{"compound": "monoclinic Ca6Nb26Zn9Si6Rh6", "space_group": "C2/m", "method": "ML-r2SCAN", "product of resistivity and mean free path [×10⁻¹⁶ Ω m²]": 26.5}
{"compound": "orthorhombic Ba2MgIn9SnO18", "space_group": "Amm2", "method": "ML-r2SCAN", "product of resistivity and mean free path [×10⁻¹⁶ Ω m²]": 68}
{"compound": "rhombohedral Hf3NbMg8", "space_group": "R3m", "method": "ML-r2SCAN", "product of resistivity and mean free path [×10⁻¹⁶ Ω m²]": 25.1}
{"compound": "rhombohedral ScPdAgAu", "space_group": "R3m", "method": "ML-r2SCAN", "product of resistivity and mean free path [×10⁻¹⁶ Ω m²]": 12.4}
{"compound": "cubic ZrIrRhIn", "space_group": "F-43m", "method": "ML-r2SCAN", "product of resistivity and mean free path [×10⁻¹⁶ Ω m²]": 12.7}
{"compound": "orthorhombic Ca2NiRh4B4", "space_group": "Fmmm", "method": "ML-r2SCAN", "product of resistivity and mean free path [×10⁻¹⁶ Ω m²]": 50.9}
{"compound": "tetragonal CrRh2Au", "space_group": "P4/mmm", "method": "ML-r2SCAN", "product of resistivity and mean free path [×10⁻¹⁶ Ω m²]": 8.6}
{"compound": "Ga2ScZn", "space_group": "P4/mmm", "method": "ML-r2SCAN", "product of resistivity and mean free path [×10⁻¹⁶ Ω m²]": 12.3}
{"compound": "Sr7Cu2Ti2", "space_group": "Imm2", "method": "ML-r2SCAN", "product of resistivity and mean free path [×10⁻¹⁶ Ω m²]": 55.5}
{"compound": "orthorhombic HfNb3Zn4", "space_group": "Pmmm", "method": "ML-r2SCAN", "product of resistivity and mean free path [×10⁻¹⁶ Ω m²]": 17.6}
{"compound": "hexagonal YbGa2", "space_group": "P6/mmm", "method": "ML-r2SCAN", "product of resistivity and mean free path [×10⁻¹⁶ Ω m²]": 12.9}
{"compound": "cubic PrSn", "space_group": "Pm-3m", "method": "ML-r2SCAN", "product of resistivity and mean free path [×10⁻¹⁶ Ω m²]": 16.5}
{"compound": "rhombohedral Ag6(SbF6)F6", "space_group": "R-3", "method": "ML-r2SCAN", "product of resistivity and mean free path [×10⁻¹⁶ Ω m²]": 149}
{"compound": "TcMn2Au9", "space_group": "P4/mmm", "method": "ML-r2SCAN", "product of resistivity and mean free path [×10⁻¹⁶ Ω m²]": 16.0}
{"compound": "tetragonal Sn3ZrCu2", "space_group": "P4/mmm", "method": "ML-r2SCAN", "product of resistivity and mean free path [×10⁻¹⁶ Ω m²]": 17.5}
{"compound": "Y5Ni2Au", "space_group": "I4/mcm", "method": "ML-r2SCAN", "product of resistivity and mean free path [×10⁻¹⁶ Ω m²]": 25.3}